Crystal	Symmetry	System	Functional	Remark	IP [eV]
In<sub>4</sub>S<sub>3</sub>(010)	Pnnm, no. 58	from the bulk band edges	ML-r²SCAN+rVV10	-	4.94
AgHC<sub>2</sub>O<sub>2</sub>(001)	P2<sub>1</sub>/c, no. 14	from the bulk band edges	ML-r²SCAN	-	5.59
Mg<sub>4</sub>TiN<sub>4</sub>(001)	P-1, no. 2	from the bulk band edges	ML-r²SCAN	-	4.25
KCaPb<sub>2</sub>(BO<sub>3</sub>)<sub>2</sub>F(0001)	P-31c, no. 163	from the bulk band edges	ML-HSE	-	5.55
Zn<sub>14</sub>InGa<sub>3</sub>O<sub>20</sub>(110)	Cmc2<sub>1</sub>, no. 36	from the bulk band edges	ML-r²SCAN	-	6.36
NaZn<sub>3</sub>GaS<sub>5</sub>(100)	P2<sub>1</sub>3, no. 198	from the bulk band edges	ML-HSE	-	6.40
C<sub>22</sub>H<sub>18</sub>O<sub>8</sub>(001)	P-1, no. 2	from the bulk band edges	ML-r²SCAN	-	5.47
In2AsP	P-4m2	(001) surface, from the bulk band edges	ML-HSE	-	5.06
LiCaInN<sub>2</sub>(011)	P2<sub>1</sub>/c, no. 14	from the bulk band edges	ML-r²SCAN	-	3.45
HgGa2S4	I-4	(100) surface, from the bulk band edges	ML-HSE	-	7.60
CoTiNbO6	P42nm	(110) surface, from the bulk band edges	ML-r²SCAN	-	7.33
monoclinic CeBi3S6	P21/m	(001) face, from the bulk band edges	ML-r²SCAN	-	4.90
TiMn2B12O24	P1	(110) surface, from the bulk band edges	ML-r²SCAN	-	7.83
Cu2ZnSnSe4	Pmn21	(230) surface, from the bulk band edges	ML-HSE	-	5.51
BiTl(SeO<sub>3</sub>)<sub>3</sub>(001)	P2<sub>1</sub>2<sub>1</sub>2<sub>1</sub>, no. 19	from the bulk band edges	ML-HSE	-	7.38
HgZnSeS(11-20)	R3m, no. 160	from the bulk band edges	ML-r²SCAN+rVV10	-	5.56
AuNdO2	P63/mmc	(10-10) surface, from the bulk band edges	ML-HSE	4f levels left out	5.84
Ag<sub>2</sub>MgInF<sub>7</sub>(301)	Imma, no. 74	from the bulk band edges	ML-r²SCAN	-	6.66
Cs<sub>2</sub>NaSb(101)	Cmcm, no. 63	from the bulk band edges	ML-r²SCAN+rVV10	-	2.24
orthorhombic BaCu<sub>2</sub>S<sub>2</sub>(100)	-	from the bulk band edges	ML-HSE	-	3.60
Cu2BeO2	I4/mmm	(001) surface, from the bulk band edges	ML-r²SCAN	-	4.68
Rb<sub>7</sub>SrHF<sub>10</sub>(041)	Cmmm, no. 65	from the bulk band edges	ML-r²SCAN	-	5.85
K<sub>2</sub>AgAs(110)	Cmcm, no. 63	from the bulk band edges	ML-HSE	-	2.74
Li<sub>5</sub>BrCl<sub>4</sub>(01-15)	R-3m, no. 166	from the bulk band edges	ML-r²SCAN+rVV10	-	6.87